Predictions of a model fitted to DFT for possibly hypothetical materials (not simulated directly).

Q: What does ML-r2SCAN give for ScCo2B4 (Immm)?
A: The elastic constant (C11) is 491 GPa.

Task: estimate the ML-r2SCAN result for SrZn2H6 (P-31m).
Answer: elastic constant (C11) 99 GPa

Task: estimate the ML-r²SCAN+rVV10 result for La4SbS7 (P-4m2).
Answer: elastic constant (C11) 125 GPa

Task: estimate the ML-r2SCAN result for Rb2Pd3US6 (Fmmm).
Answer: elastic constant (C11) 57 GPa

Task: estimate the ML-r2SCAN result for Be2SiC (P63/mmc).
Answer: elastic constant (C11) 357 GPa

Q: What does ML-r2SCAN give for LaSc2In4 (Immm)?
A: The elastic constant (C11) is 100 GPa.

Q: What does ML-r2SCAN give for TaPd3 (I4/mmm)?
A: The elastic constant (C11) is 318 GPa.

Q: What does ML-r²SCAN+rVV10 give for Sr2CaTa3Bi4 (P-4m2)?
A: The elastic constant (C11) is 91 GPa.